Zr6PtP2 in P-62m by ML-r²SCAN => R at λ = 633 nm 60 %
HfCoO4 in Imma by ML-r2SCAN+U => elastic stiffness C66 64 GPa